Estimated by a model fitted to DFT

[surrogate r2SCAN+rVV10] Ce(111) on an YAlO₃(001) substrate (remark: this method failed a lab check: a work of adhesion's change between two substrates): work of separation W_sep = 1.88 J m-2
[surrogate r2SCAN+rVV10] Cu(111) on a TaB(111) substrate (remark: this method has passed no lab check, and failed one on pairs that react): work of separation W_sep = 3.65 J m-2
[surrogate r2SCAN+rVV10] trigonal PtS₂(0001) on a trigonal SrZn₂P₂(0001) substrate: work of separation W_sep = 0.45 J m-2
[surrogate r2SCAN+rVV10] orthorhombic V₃B₄(001) on an orthorhombic AuSn₄(010) substrate: work of separation W_sep = 3.14 J m-2
[surrogate r2SCAN+rVV10] cubic Ti₂C(110) on a C15 YRh₂(110) substrate: work of separation W_sep = 4.23 J m-2
[surrogate r2SCAN+rVV10] bcc Cr(111) on a hexagonal Ru(10-10) substrate: work of separation W_sep = 4.71 J m-2
[surrogate r2SCAN+rVV10] Fm-3m Ag(110) on I4122 CdAs2(100) (remark: this method failed a lab check: work of separation): work of separation W_sep = 1.23 J m-2
[surrogate r2SCAN+rVV10] bcc Mo(111) on a B2 TiRe(100) substrate: work of separation W_sep = 5.82 J m-2
[surrogate r2SCAN+rVV10] Ce(111) on a LiNbO₃(11−20) substrate (remark: this method failed a lab check: a work of adhesion's change between two substrates): work of separation W_sep = 2.02 J m-2
[surrogate r2SCAN+rVV10] orthorhombic V₃B₄(001) on a cubic InAs(110) substrate (remark: this method failed a lab check: work of separation): work of separation W_sep = 2.64 J m-2
[surrogate r2SCAN+rVV10] hexagonal Nb₂GaC(0001) on a cubic Nb₃Sn(110) substrate: work of separation W_sep = 4.6 J m-2
[surrogate r2SCAN+rVV10] tetragonal SrWO₄(101) on a trigonal SrMg₂As₂(10-11) substrate: work of separation W_sep = 0.63 J m-2